Surrogate-model predictions

[ML-estimated r²SCAN+rVV10] Im-3m Nb(110) on P6/mmm LaCu2(10-11): separation work = 2.7 J/m²
[ML-estimated r²SCAN+rVV10] tetragonal MoO₂(001)/MnGa(001) interface: separation work = 2.7 J/m²
[ML-estimated r²SCAN+rVV10] CaCO₃(10-14)/Ta₃N₅(001) interface: separation work = 1.3 J/m²
[ML-estimated r²SCAN+rVV10] Ag₂F(01-11)/HfC(100) interface: separation work = 1.9 J/m²
[ML-estimated r²SCAN+rVV10] Pm(0001)/SrMg₂N₂(0001) interface (remark: this method failed a lab check: work of separation): separation work = 1.9 J/m²
[ML-estimated r²SCAN+rVV10] SrTiO₃(100)/Si(110) interface: separation work = 1.5 J/m²
[ML-estimated r²SCAN+rVV10] P6/mmm YCo5(0001) on P63/mmc GaS(0001) (remark: this method failed a lab check: work of separation): separation work = 1.1 J/m²
[ML-estimated r²SCAN+rVV10] GaP(100)/SrS(100) interface: separation work = 0.6 J/m²
[ML-estimated r²SCAN+rVV10] Ca(111) on NiSi₂(110) (remark: this method has passed no lab check, and failed one on pairs that react): ideal work of separation (W_sep) = 2.3 J/m²
[ML-estimated r²SCAN+rVV10] Ca₃V₂O₈(201)/Cu₂HgGeS₄(103) interface: separation work = 0.8 J/m²
[ML-estimated r²SCAN+rVV10] I4/mmm NbPd3(001) on Pnma Ir2Si(010): separation work = 5 J/m²
[ML-estimated r²SCAN+rVV10] Co₂B(110)/NbO(100) interface: separation work = 4.6 J/m²
[ML-estimated r²SCAN+rVV10] Al(001) on Ta₂Si(101) (remark: this method has passed no lab check, and failed one on pairs that react): ideal work of separation (W_sep) = 3.2 J/m²
[ML-estimated r²SCAN+rVV10] Y₃Ge₅(010)/TiS₂(0001) interface (remark: this method failed a lab check: work of separation): separation work = 1.2 J/m²
[ML-estimated r²SCAN+rVV10] Fe(100)/Ba₃TiS₅(001) interface (remark: this method failed a lab check: work of separation): separation work = 0.6 J/m²
[ML-estimated r²SCAN+rVV10] InTe(110)/HgCdO₂(100) interface (remark: this method failed a lab check: work of separation): separation work = 1 J/m²
[ML-estimated r²SCAN+rVV10] MnGa(001)/YB₆(110) interface: separation work = 3.7 J/m²
[ML-estimated r²SCAN+rVV10] Im-3m Nb(110) on I4/mcm Hf2Si(211): separation work = 4.4 J/m²
[ML-estimated r²SCAN+rVV10] SnSe₂(0001)/NaYS₂(0001) interface: separation work = 0.4 J/m²
[ML-estimated r²SCAN+rVV10] P63/mmc La(0001) on C2/m Nb2Se(100): separation work = 2.1 J/m²
[ML-estimated r²SCAN+rVV10] I-43d Th3Sb4(110) on F-43m YPtSb(110): separation work = 1.7 J/m²
[ML-estimated r²SCAN+rVV10] R-3m Sr3P2O8(0001) on Pn-3m SiC2N4(111): separation work = 1.2 J/m²
[ML-estimated r²SCAN+rVV10] SrMg(111)/YPd₃(111) interface: separation work = 2.6 J/m²
[ML-estimated r²SCAN+rVV10] LuRh₂(100)/LaCuO₃(01-12) interface: separation work = 5.6 J/m²
[ML-estimated r²SCAN+rVV10] LaRu₂(111)/RuB₂(100) interface: separation work = 3.4 J/m²
[ML-estimated r²SCAN+rVV10] Tm(0001)/TaP(101) interface: separation work = 4.1 J/m²
[ML-estimated r²SCAN+rVV10] Tm(0001)/ErSb(100) interface: separation work = 2.1 J/m²
[ML-estimated r²SCAN+rVV10] SrZn₂As₂(10-11)/LaOCl(001) interface: separation work = 0.4 J/m²
[ML-estimated r²SCAN+rVV10] Ni₃S₂(01-12)/Bi₂GeO₅(100) interface (remark: this method failed a lab check: work of separation): separation work = 1.4 J/m²
[ML-estimated r²SCAN+rVV10] InGaP₂(112) [zincblende (110)]/PtO₂(010) interface: separation work = 2.7 J/m²
[ML-estimated r²SCAN+rVV10] Cmcm BaPd(111) on R-3m CdCl2(0001) (remark: this method failed a lab check: work of separation): separation work = 0.4 J/m²
[ML-estimated r²SCAN+rVV10] ZrGe₂(010)/MgCl₂(0001) interface (remark: this method failed a lab check: work of separation): separation work = 0.2 J/m²